Estimated by a model fitted to DFT

Formula	Method	Remark	Result
cubic SrHg(100) on a rhombohedral KBrO3(11-20) substrate	estimated r²SCAN+rVV10	this method failed a lab check: work of separation	work of separation (WoS) 4.26 J/m^2
trigonal TiS2(0001) on a cubic NaBr(100) substrate	estimated r²SCAN+rVV10	-	work of separation (WoS) 0.24 J/m^2
Pm-3m MgAu(110) on P4/mmm CoPt(100)	estimated r²SCAN+rVV10	-	work of separation (WoS) 3.19 J/m^2
Imm2 SrSi6N8(100) on P4/nmm ThOTe(001)	estimated r²SCAN+rVV10	-	work of separation (WoS) 0.47 J/m^2
I4/mcm Ir3Si(101) on Pbcn Mo2C(010)	estimated r²SCAN+rVV10	-	work of separation (WoS) 5.04 J/m^2
film of V(110) on Li-terminated LiAlO2(101) (γ-LiAlO2 structure)	estimated r²SCAN+rVV10	this method failed a lab check: a work of adhesion's change between two substrates	interfacial cleavage energy 1.08 J/m^2
hexagonal Ta2AlC(0001) on a hexagonal Dy(10-10) substrate	estimated r²SCAN+rVV10	-	work of separation (WoS) 3.27 J/m^2
orthorhombic TcP3(100) on a hexagonal GaN(10-10) substrate	estimated r²SCAN+rVV10	-	work of separation (WoS) 2.44 J/m^2
P-3m1 Sc2C(01-11) on P63/mmc Sm(0001)	estimated r²SCAN+rVV10	-	work of separation (WoS) 2.14 J/m^2
tetragonal Zr2Si(101) on a cubic GaP(100) substrate	estimated r²SCAN+rVV10	this method failed a lab check: work of separation	work of separation (WoS) 3.06 J/m^2
cubic RuAl(111) on a fcc Pb(100) substrate	estimated r²SCAN+rVV10	-	work of separation (WoS) 2.83 J/m^2
Pbam Y4C5(100) on Pm-3m TiRu(100)	estimated r²SCAN+rVV10	-	work of separation (WoS) 2.59 J/m^2
stannite Cu2CdSnTe4(103) on a hexagonal MoS2(0001) substrate	estimated r²SCAN+rVV10	-	work of separation (WoS) 0.21 J/m^2
cubic Cu3Au(100) on a hexagonal Cd(0001) substrate	estimated r²SCAN+rVV10	-	work of separation (WoS) 2.34 J/m^2
film of TiN(001) on ZrO2-terminated BaZrO3(001) (cubic perovskite structure)	estimated r²SCAN+rVV10	this method failed a lab check: a work of adhesion's change between two substrates	interfacial cleavage energy 1.01 J/m^2
hexagonal TaSi2(0001) on a rhombohedral KSmS2(10-14) substrate	estimated r²SCAN+rVV10	this method failed a lab check: work of separation	work of separation (WoS) 1.15 J/m^2